{"formula": "Co(0001) on orthorhombic perovskite-type LaGaO3(120)", "xc": "ML-r2SCAN+rVV10 with HSE06 band edges", "n-type barrier height [eV]": 2.4}
{"formula": "TaCu3", "sg": "Pm-3m", "case": "(111) surface", "xc": "ML-DFT-PBEsol", "work function Φ [eV]": 4.8}
{"formula": "KZrIBrCl5", "sg": "C2/c", "xc": "ML-r2SCAN+rVV10", "hole effective mass [m₀]": 6}
{"formula": "Ir2ZrGa", "sg": "I4/mmm", "xc": "ML-DFT (r2SCAN)", "plasma frequency [eV]": 5.4}
{"formula": "Ag2LaNbO6", "sg": "R3", "xc": "ML-DFT (r2SCAN)", "modulus of rigidity [GPa]": 25}
{"formula": "LiGa(SeO3)2", "sg": "I-42d", "xc": "ML-hybrid DFT (HSE06)", "estimated E_gap [eV]": 6.0}
{"formula": "Na2RuO3", "sg": "C2/m", "case": "(10-1) surface", "xc": "ML-DFT (r2SCAN)", "ionisation energy [eV]": 3.3}
{"formula": "La12Sn5S28", "sg": "P1", "xc": "ML-r2SCAN+rVV10", "estimated E_gap [eV]": 1.9}